{"formula": "SrRu₂In₂", "sg": "P2₁/m", "xc": "ML-r2SCAN meta-GGA", "−ε1/ε2 at 633 nm": 0.2}
{"formula": "W₆B₄C", "sg": "Pbam", "xc": "ML-r2SCAN meta-GGA", "−ε1/ε2 at 633 nm": 0.1}
{"formula": "Mg5Rh6Zn", "sg": "Immm", "xc": "ML-r2SCAN meta-GGA", "−ε1/ε2 at 633 nm": 0.4}
{"formula": "Zr₃Ta", "sg": "Cmcm", "xc": "ML-r2SCAN meta-GGA", "−ε1/ε2 at 633 nm": 0.2}
{"formula": "La9Ga4Ag3Ru7", "sg": "Amm2", "xc": "ML-r2SCAN meta-GGA", "−ε1/ε2 at 633 nm": 0.1}
{"formula": "SrIn₃", "sg": "Pm3̄m", "xc": "ML-r2SCAN meta-GGA", "−ε1/ε2 at 633 nm": 1.9}
{"formula": "La₂Fe₃Co₆Tc₅Pt", "sg": "Pnma", "xc": "ML-r2SCAN meta-GGA", "−ε1/ε2 at 633 nm": 0.1}
{"formula": "Mg₂Pd₃Sb₅", "sg": "Cmc2₁", "xc": "ML-r2SCAN meta-GGA", "−ε1/ε2 at 633 nm": 0.1}
{"formula": "Sc5Sb6Ni", "sg": "Immm", "xc": "ML-r2SCAN meta-GGA", "−ε1/ε2 at 633 nm": 0.0}
{"formula": "PdNiAu", "sg": "P3m1", "xc": "ML-r2SCAN meta-GGA", "−ε1/ε2 at 633 nm": 0.7}
{"formula": "AuScGa₆", "sg": "P6̄m2", "xc": "ML-r2SCAN meta-GGA", "−ε1/ε2 at 633 nm": 0.6}
{"formula": "Mg₅Bi₈AsPt", "sg": "R3m", "xc": "ML-r2SCAN meta-GGA", "−ε1/ε2 at 633 nm": 0.4}
{"formula": "Sr₄La₆Mg₅Cu₁₅Sb₂₀", "sg": "P3̄m1", "xc": "ML-r2SCAN meta-GGA", "−ε1/ε2 at 633 nm": 0.0}
{"formula": "Ti₃TaRu₂", "sg": "Cmmm", "xc": "ML-r2SCAN meta-GGA", "−ε1/ε2 at 633 nm": 0.0}
{"formula": "MgTa₂N₃", "sg": "Pnma", "xc": "ML-r2SCAN meta-GGA", "−ε1/ε2 at 633 nm": 0.6}
{"formula": "Ba3Zn2Ga9", "sg": "Immm", "xc": "ML-r2SCAN meta-GGA", "−ε1/ε2 at 633 nm": 0.2}